| compound | space group | case | functional | remark | trap level Et − Ev (0/-) [eV] |
|---|---|---|---|---|---|
| Mn6Zn2Cu3GeS12 | I-42m | missing sulfur atom (VS) | ML-DD-RSH-CAM | further charges may be stable | 2.20 |
| CaAgSb | Pnma | C on Sb's site | ML-r²SCAN with HSE06 band edges | further charges may be stable | 0.00 |
| AlTl2BSe4 | P-3m1 | aluminum antisite on the selenium site (AlSe) | ML-HSE06 hybrid DFT | further charges may be stable | 1.05 |
| S10H14Cu2Br2N4Se2 | P21/c | missing hydrogen atom (VH) | ML-HSE06 hybrid DFT | further charges may be stable | 1.28 |
| Be5Sb2Te4 | I41/amd | beryllium antisite on the tellurium site (BeTe) | ML-r²SCAN+rVV10 with HSE06 band edges | further charges may be stable | 0.79 |
| TlAgSe | P3 | missing selenium atom (VSe) | ML-HSE06 hybrid DFT | further charges may be stable | 1.01 |
| zinc silicon arsenide (ZnSiAs2) | I-42d | carbon at the arsenic position (CAs) | ML-HSE06 hybrid DFT | further charges may be stable | 0.03 |
| AlGaN2 | Pmc21 | silicon at the nitrogen position (SiN) | ML-r²SCAN with HSE06 band edges | further charges may be stable | 2.57 |
| strontium orthogermanate (Sr2GeO4) | P21/c | iodine at the oxygen position (IO) | ML-HSE06 hybrid DFT | further charges may be stable | 4.05 |
| PZT 20/80 (Pb5ZrTi4O15) | Cmm2 | gallium at the zirconium position (GaZr) | ML-r²SCAN with HSE06 band edges | further charges may be stable | 0.15 |
| LiPrO2 | P21/c | phosphorus at the oxygen position (PO) | ML-r²SCAN with HSE06 band edges | further charges may be stable; 4f levels left out | 2.49 |
| B2O3 | Cmc21 | N on O's site | ML-HSE06 hybrid DFT | further charges may be stable | 2.95 |
| calcium magnesium silicide (CaMgSi) | Pnma | lithium at the magnesium position (LiMg) | ML-HSE06 hybrid DFT | further charges may be stable | 0.00 |
| Y(SeO3)F | P21/m | chlorine at the oxygen position (ClO) | ML-HSE06 hybrid DFT | further charges may be stable | 3.25 |
| Tl2MnSnSe4 | I-42m | nickel at the manganese position (NiMn) | ML-r²SCAN+rVV10 with HSE06 band edges | further charges may be stable | 0.87 |
| Ho2O2Se | P-3m1 | O on Ho's site | ML-HSE06 hybrid DFT | further charges may be stable; 4f levels left out | 0.77 |